compound  symmetry  functional  B_0 [GPa]
Y3Pd8Ag  R3m, rhombohedral  ML-r²SCAN  134
Ga3RhSi2  Pmc2_1, orthorhombic  ML-r²SCAN  111
K6Fe2O5  P-1, triclinic  ML-r²SCAN+U  38.4
Mg24CdZn7S32  P-43m, cubic  ML-r²SCAN+D4  63